# Machine-learning estimates for known or invented materials (not first-principles results)

| compound | space group | method | heat of formation [eV atom⁻¹] |
|---|---|---|---|
| PtSc8Sn2 | C2/m, no. 12 | ML-r2SCAN meta-GGA | -0.6 |